# Predictions of a model fitted to DFT for materials that may not exist (not calculations)

ML-HSE06 run on triclinic Y5V2O12 (P1, #1) finished: high-frequency dielectric constant ε_∞ = 4.3
ML-r2SCAN+rVV10 run on tetragonal HgZn4Te5 (I-4, #82) finished: rigidity modulus = 22 GPa
an ML model of a dielectric-dependent hybrid+SOC run on β-Al0.75In0.5Ga0.75O3/β-(Al0.125Ga0.875)2O3 on β-Al1.5In0.25Ga0.25O3(001) (remark: this method failed a lab check) finished: CBO (β-Al0.25Ga1.75O3 − β-Al0.75In0.5Ga0.75O3) = 0.2 eV
ML-HSE06+SOC run on Al0.5625Ga0.4375P/Al0.5Ga0.5As0.75Sb0.25 on In0.555Ga0.445As(110) (remark: this method failed a lab check) finished: CBO (Al0.5Ga0.5As0.75Sb0.25 − Al0.5625Ga0.4375P) = 0.3 eV
ML-r2SCAN run on hexagonal Mg5Au3 (P6_3/mcm, #193) finished: estimated band gap = 0.0 eV
ML-r2SCAN run on tetragonal WFeIr6 (P4/mmm, #123), (112) face finished: surface energy σ = 2.7 J/m2
ML-r2SCAN, averaged at 300 K, over all directions run on monoclinic Ag2MgSiO4 (Pc, #7) finished: direction-averaged hole mass = 6 m₀
ML-r2SCAN run on tetragonal Pd2AuZn3 (P4/mmm, #123) finished: estimated band gap = 0.0 eV
ML-r2SCAN with hybrid band edges run on Si3Ge covered by amorphous ScO1.09N0.27 (remark: a learned potential made the glass; this method failed a lab check) finished: conduction band offset (CBO, Sc1O1.09N0.27 minus Si3Ge) = 1.5 eV
ML-r2SCAN+rVV10 run on monoclinic SnBNSe (P2_1, #4) finished: compression modulus = 38 GPa
ML-r2SCAN run on hexagonal Ga2(HPO3)3 (P6_3/m, #176) (remark: without LO-TO splitting) finished: ω_max(Γ) = 2538 cm^-1
ML-r2SCAN with HSE06 band edges run on tetragonal Li8Te2SeS (I4/mmm, #139), Te-on-Se antisite defect, in the growth that favours it most (remark: further charges may be stable) finished: defect formation energy with E_F halfway between the VBM and CBM = -0.1 eV
ML-LDA run on orthorhombic Y2Nb3Ge4 (Pnma, #62), (010) face finished: surface energy σ = 1.8 J/m2
ML-r2SCAN+rVV10 run on CoAl(110) in contact with fluorite-structured CaF2(110) (remark: this method failed a lab check) finished: separation work = 0.5 J/m2
ML-r2SCAN run on crystalline Ta3PtC4–amorphous ZrO2 interface, with 7 O/nm² at the interface (remark: a learned potential made the glass) finished: unrelaxed work of separation = 2.8 J/m2
ML-r2SCAN run on orthorhombic NaAg(BiO2)2 (Fdd2, #43) (remark: without LO-TO splitting) finished: ω_max(Γ) = 514 cm^-1
ML-r2SCAN run on monoclinic Sc2Nb4Ga3C3 (C2/c, #15) finished: compression modulus = 157 GPa
ML-r2SCAN+rVV10 run on amorphous N36Zr26Sc21Ti17 oxide (remark: a learned potential made the glass) finished: formation energy E_f = -2.9 eV per atom
ML-r2SCAN run on Ba2ZnSn2F14 (C2/c) finished: estimated band gap = 5.4 eV
an ML model of the study of a defect (r2SCAN+rVV10, against HSE06's band edges) run on orthorhombic KNaCdTe2 (Cmc2_1, #36), interstitial H atom (remark: further charges may be stable) finished: defect formation energy (DFE) with E_F at the center of the band gap, under defect-favoring growth conditions = 1.9 eV
ML-r2SCAN, quasi-harmonic to first order run on tetragonal Li2ZnSnTe4 (I-4, #82) finished: average linear CTE at 300 K (r2SCAN) = 11 10⁻⁶/K
ML-PBE0 run on monoclinic Al2GeO5 (C2/c, #15) finished: static dielectric constant = 11
ML-r2SCAN run on trigonal Li6CeU2N6 (P-3, #147), (0001) face finished: r²SCAN ΔE_ads(H) = -0.5 eV
ML-r2SCAN run on Ho2Ga3Si (P6/mmm) finished: Drude plasma frequency = 4.4 eV
an ML model of the study of adsorption in HSE06 (starting from r2SCAN's structures) run on Sr3AuIn (C2/m), (310) surface finished: energy of nitrogen adsorption with the Heyd–Scuseria–Ernzerhof (HSE06) functional = -0.6 eV
ML-r2SCAN+rVV10 run on monoclinic Pb3BiAuS5 (Cm, #8), (11-1) face finished: ionization potential (IP) = 5.0 eV
ML-r2SCAN run on BaLaRh2 (F-43m) finished: Drude plasma frequency = 4.1 eV
ML-r2SCAN+rVV10 with HSE06 band edges run on orthorhombic RbAuSe (Cmcm, #63), interstitial Al atom, in the growth that favours it most (remark: further charges may be stable) finished: defect formation energy with E_F halfway between the VBM and CBM = 3.6 eV
ML-r2SCAN, quasi-harmonic to first order run on orthorhombic Rh2Zn9 (Ima2, #46) finished: average linear CTE at 300 K (r2SCAN) = 16 10⁻⁶/K
ML-r2SCAN+rVV10 run on monolayer α-In2Se3 (octahedral In down) on NbC(100) finished: unrelaxed work of separation W_sep = 0.9 J/m2
ML-r2SCAN run on monoclinic KCu2B3Sb2Se9 (Cc, #9) finished: optical dielectric constant calculated with r2SCAN = 8.0
ML-r2SCAN run on monoclinic Ca4NiCu (C2/c, #15) finished: resistivity ρ at 300 K = 25 micro-ohm cm